Machine-learning estimates, not calculations

Crystal  Functional  Remark  Work of separation [J/m²]
Pnma Ca2Si(100) on R-3c Ga2O3(10-11)  ML-estimated r2SCAN+rVV10  -  2.42
PdCoO2(01-12) [R-3m] on a Cr2AlC(10-10) [P63/mmc] substrate  ML-estimated r2SCAN+rVV10  -  2.54
Pm-3m Rb3AuO(110) on Ia-3 Sc2O3(110)  ML-estimated r2SCAN+rVV10  -  0.98
WB2(0001) [P63/mmc] on a Sc2Se3(001) [Fddd] substrate  ML-estimated r2SCAN+rVV10  this method failed a lab check: work of separation  1.77
Hf2Si(211) [I4/mcm] on a TbMg(100) [Pm-3m] substrate  ML-estimated r2SCAN+rVV10  -  2.64
YNi2(111) [Fd-3m] on a Zr2Ni(110) [I4/mcm] substrate  ML-estimated r2SCAN+rVV10  -  4.23
Pmn21 Cu2CdGeS4(010) on C2/c BiVO4(11-1)  ML-estimated r2SCAN+rVV10  -  0.42
P4/nmm Bi2OS2(001) on P4/nmm LaCuOSe(102)  ML-estimated r2SCAN+rVV10  -  0.73
KMgF3(100) [Pm-3m] on a La4Ti3O12(0001) [R-3] substrate  ML-estimated r2SCAN+rVV10  -  0.9
Sr-terminated SrMoO3(001) covered by CuAu(101)  ML-estimated r2SCAN+rVV10  this method has passed no lab check, and failed one on pairs that react  1.35
I4/mcm Cr5B3(001) on Pm-3m ScPd3(110)  ML-estimated r2SCAN+rVV10  -  4.19
BaNbO3(100) [Pm-3m] on a NaErS2(10-14) [R-3m] substrate  ML-estimated r2SCAN+rVV10  this method failed a lab check: work of separation  1.83